Machine-learning estimates, not calculations

According to ML-estimated HSE06, Mg occupying one Al site directly beside one Mg atom in place of a host Al atom in α-Al2O3 has a binding energy (positive if they attract) (Mg_Al(0) + Mg_Al(+1) → Mg_Al–Mg_Al(+1)) of 0.51 eV. According to surrogate HSE06, Ge on C's site next to P on Si's site in 4H-SiC has a binding energy of the pair in charge state +1 of 0.46 eV.